Estimates, from a fitted model

# ML-estimated average volume per atom [Å³ per atom]; ML-estimated bulk modulus [GPa]; ML-estimated enthalpy of formation [eV/at.]
Rb$_3$PTe$_3$, 41 12 -0.87
Dy$_3$Ta$_2$O$_9$, 12.5 160 -3.62
triclinic Li$_5$AgO$_8$F$_6$ (P-1), 10.6 35 -1.55
CoP$_2$FeO$_7$, 11.0 90 -2.17
SrEuS$_3$, 25 56 -2.08
Mn$_2$In$_3$H$_8$Se$_6$BrO$_6$, 16.6 32 -0.97
CuGeS$_2$F, 18.8 35 -0.93
Ga2Si0.7Se6Ge0.3Pb, 26 35 -0.62
I15O4F8, 27 14 -0.68
BaPd$_3$O, 17.4 100 -1.03
Ca$_8$H$_8$IrPdO$_{16}$, 11.5 65 -2.14
H$_6$C$_2$PBrO, 12.0 10 -0.35
Mg$_3$TePb$_3$N$_2$O$_{14}$, 13.7 59 -1.50
AlSeBr, 29 14 -1.23
monoclinic MgNbAlO$_5$ (C2/c), 11.3 140 -3.13
cubic NaRh$_3$ (Pm-3m), 14.7 160 0.07
K$_2$ReCBr$_5$O, 30 11 -1.10
F$_4$H$_4$I$_2$Si$_{11}$, 20 17 -0.70
ZrGa$_2$Rh, 16.3 140 -0.82
YCuH3SO7, 10.4 57 -1.82
LaH$_9$C$_3$, 9.6 24 -0.31
FeC$_5$O$_2$N$_7$H$_5$, 11.8 20 -0.17
TaCu$_2$HO$_5$, 11.1 90 -1.72
orthorhombic Fe$_4$HF$_6$ (Pmn2$_1$), 11.4 77 -2.02